crystal  space group  functional  birefringence at long wavelengths
CsNaCu2Br4  I222  ML-r2SCAN+rVV10 shifted to the HSE06 gap  0.042
Ag5Cl4F  R3m  ML-r2SCAN+rVV10 shifted to the HSE06 gap  0.041
Rb3Pb2UGe6  P21  ML-r2SCAN+rVV10 shifted to the HSE06 gap  0.44
BaLa2BeO5  Immm  ML-r2SCAN shifted to the HSE06 gap  0.029
CsCuZnS2  Cmme  ML-r2SCAN+rVV10 shifted to the HSE06 gap  0.100
Ag24SeS7F8  R3  ML-r2SCAN shifted to the HSE06 gap  0.044
Sb2Te2S  R3m  ML-r2SCAN+rVV10 shifted to the HSE06 gap  0.69
K2ScUSe4  P2/m  ML-r2SCAN+rVV10 shifted to the HSE06 gap  0.80
P12H18O7  P-1  ML-r2SCAN+rVV10 shifted to the HSE06 gap  0.103
Ga3Ag3Au6F32  P222  ML-r2SCAN shifted to the HSE06 gap  0.240
Cs3ScSe3  P21/c  ML-r2SCAN+rVV10 shifted to the HSE06 gap  0.049
Yb2Te4O11  C2/c  ML-r2SCAN shifted to the HSE06 gap  0.131
CaRh2O4  Pnma  ML-r2SCAN shifted to the HSE06 gap  0.104
RbCa2ClO6  R-3  ML-r2SCAN shifted to the HSE06 gap  0.0107
Gd2H2BrF3  P3m1  ML-r2SCAN+rVV10 shifted to the HSE06 gap  0.058
LiAg7Ga8O16  C2/m  ML-r2SCAN shifted to the HSE06 gap  0.041